{"compound": "Os3Ni on amorphous Al2O3", "method": "ML-r2SCAN meta-GGA", "remark": "a learned potential made the glass; this method failed a lab check", "effective work function [eV]": 4.56}
{"compound": "Rh8Pt8Mo3Hf", "space_group": "C2/m", "method": "ML-r2SCAN meta-GGA", "predicted band gap [eV]": 0.00}
{"compound": "AlGa5Hf4", "space_group": "P4/m", "system": "neutral vacant hafnium site, Hf-rich growth conditions", "method": "ML-r2SCAN meta-GGA", "formation energy [eV]": 2.25}
{"compound": "NbAsO4F", "space_group": "Pnma", "method": "ML-r2SCAN+U+rVV10", "predicted band gap [eV]": 1.23}
{"compound": "Rb2TlBi", "space_group": "P21/m", "system": "interstitial H", "method": "an ML model of the study of a defect (r2SCAN+rVV10, against HSE06's band edges)", "remark": "further charges may be stable", "defect's formation energy in mid-gap, under the growth that favours it [eV]": 0.94}
{"compound": "Ir(111) on LiNbO3(11−20) (lithium niobate structure)", "method": "ML-r2SCAN+rVV10", "remark": "this method failed a lab check", "work of separation [J/m²]": 1.36}
{"compound": "amorphous Hf76La24 oxynitride with 37% N", "method": "ML-r2SCAN+rVV10", "remark": "a learned potential made the glass", "density [g/cm³]": 8.86}
{"compound": "Zr4Ta2Ti4InGaC8", "space_group": "P21/c", "method": "ML-r2SCAN meta-GGA", "shear modulus [GPa]": 124}